Estimates for ideal, clean interfaces

ML-r2SCAN+rVV10 run on SrMoO4 (112) (scheelite type) with an Y (0001) overlayer (remark: this method failed a lab check: a work of adhesion's change between two substrates) finished: interfacial work of separation = 2.3 J/m2
ML-r2SCAN+rVV10 run on hexagonal VB2 (10-11)/hexagonal Ru (0001) finished: interfacial work of separation = 4.36 J/m2
ML-r2SCAN+rVV10 run on P63/mmc Zr2InN(10-10) on Cmc21 MoP2(010) finished: interfacial work of separation = 2.36 J/m2
ML-r2SCAN+rVV10 run on Pm-3m Sr3SnO(110) on I-42m V3S(101) finished: interfacial work of separation = 1.34 J/m2
ML-r2SCAN+rVV10 run on cubic BaMoO3 (100)/orthorhombic Sr3As4 (110) (remark: this method failed a lab check: work of separation) finished: interfacial work of separation = 1.44 J/m2
ML-r2SCAN+rVV10 run on cubic HfRu (100)/hexagonal HfB2 (10-11) finished: interfacial work of separation = 4.55 J/m2
ML-r2SCAN+rVV10 run on cubic Ir (111)/trigonal MgBr2 (0001) (remark: this method failed a lab check: work of separation) finished: interfacial work of separation = 0.37 J/m2
ML-r2SCAN+rVV10 run on cubic Mo3Ge (100)/cubic RbCaF3 (100) (remark: this method failed a lab check: work of separation) finished: interfacial work of separation = 0.94 J/m2
ML-r2SCAN+rVV10 run on hexagonal AlB2 (10-11)/hexagonal Dy (0001) finished: interfacial work of separation = 3.35 J/m2
ML-r2SCAN+rVV10 run on cubic LaMg (110)/β-YSF (10-10) (remark: this method failed a lab check: work of separation) finished: interfacial work of separation = 1.12 J/m2
ML-r2SCAN+rVV10 run on P6/mmm TaB2(10-12) on Fd-3m LaMg2(100) finished: interfacial work of separation = 3.44 J/m2
ML-r2SCAN+rVV10 run on antifluorite Rh2P (110)/tetragonal TiAl (110) finished: interfacial work of separation = 3.77 J/m2
ML-r2SCAN+rVV10 run on Si2N2O (010) (sinoite type) with a CuAu (101) overlayer (remark: this method failed its lab check) finished: interfacial work of separation = 1.4 J/m2
ML-r2SCAN+rVV10 run on Be(0001) on ZnTiO3(0001) (ilmenite structure) (remark: this method failed a lab check: a work of adhesion's change between two substrates) finished: interfacial work of separation = 1.06 J/m2
ML-r2SCAN+rVV10 run on cubic KBr (100)/tetragonal Ag2BaGeS4 (001) finished: interfacial work of separation = 0.32 J/m2
ML-r2SCAN+rVV10 run on orthorhombic perovskite NaMgF3 (101)/orthorhombic Rb2S3 (010) finished: interfacial work of separation = 0.68 J/m2
ML-r2SCAN+rVV10 run on hexagonal Hf5Ge3 (10-10)/hexagonal MoS2 (0001) (remark: this method failed a lab check: work of separation) finished: interfacial work of separation = 1.91 J/m2
ML-r2SCAN+rVV10 run on hexagonal Ti (10-10)/rock-salt NaH (100) (remark: this method failed a lab check: work of separation) finished: interfacial work of separation = 1.21 J/m2
ML-r2SCAN+rVV10 run on cubic Xe (110)/eulytite-type Bi4Ge3O12 (110) finished: interfacial work of separation = 0.26 J/m2
ML-r2SCAN+rVV10 run on cubic RbBr (110)/tetragonal MnF2 (110) finished: interfacial work of separation = 0.43 J/m2
ML-r2SCAN+rVV10 run on cubic HoTl (110)/tetragonal CuAlS2 (110) (remark: this method failed a lab check: work of separation) finished: interfacial work of separation = 1.64 J/m2
ML-r2SCAN+rVV10 run on cubic Ca (111)/AlB2-type YSi2 (10-11) finished: interfacial work of separation = 1.57 J/m2
ML-r2SCAN+rVV10 run on rhombohedral PtTe (0001)/orthorhombic CrB (010) finished: interfacial work of separation = 2.2 J/m2
ML-r2SCAN+rVV10 run on rock-salt HoS (100)/tetragonal CuAl2 (211) finished: interfacial work of separation = 1.47 J/m2
ML-r2SCAN+rVV10 run on Fm-3m La(100) on Cmcm DyCl3(001) (remark: this method failed a lab check: work of separation) finished: interfacial work of separation = 1.45 J/m2
ML-r2SCAN+rVV10 run on cubic Mg2Ge (111)/trigonal SnSe2 (0001) finished: interfacial work of separation = 0.72 J/m2
ML-r2SCAN+rVV10 run on hexagonal Ti2GaC (0001)/tetragonal HgCdTe2 (100) [zincblende (110)] (remark: this method failed a lab check: work of separation) finished: interfacial work of separation = 2.67 J/m2
ML-r2SCAN+rVV10 run on P6/mmm ScB2(11-20) on I41md NbAs(001) finished: interfacial work of separation = 4.62 J/m2
ML-r2SCAN+rVV10 run on Pm-3m RuAl(100) on Pnma BaCu2Se2(100) (remark: this method failed a lab check: work of separation) finished: interfacial work of separation = 3.13 J/m2
ML-r2SCAN+rVV10 run on cubic TaC (100)/tetragonal SnO2 (100) (remark: this method failed a lab check: work of separation) finished: interfacial work of separation = 1.82 J/m2
ML-r2SCAN+rVV10 run on Fm-3m PbTe(110) on I4/mmm Ca4Bi2O(001) finished: interfacial work of separation = 0.49 J/m2
ML-r2SCAN+rVV10 run on Al(001) on Sr-ended SrZrO3(101) (orthorhombic perovskite structure) (remark: this method failed a lab check: a work of adhesion's change between two substrates) finished: interfacial work of separation = 1.07 J/m2